# Surrogate-model predictions for real and hypothetical materials (not first-principles results)

With ML-r2SCAN shifted to the HSE06 gap + SOC, we obtain for LuIn7Se20 (space group Cm) a refractive index at 589 nm of 3.5. Calculations on triclinic ZnSi2SnP2 (space group P-1, triclinic) with ML-r2SCAN+rVV10 shifted to the HSE06 gap yield a refractive index at 589 nm of 4.3. With ML-r2SCAN shifted to the HSE06 gap, we obtain for Ag2TaNbO6 (space group P4/mmm) a refractive index at 589 nm of 2.5. With ML-r2SCAN shifted to the HSE06 gap, we obtain for triclinic SrGaIrSe6 (space group P-1, triclinic) a refractive index at 589 nm of 3.5.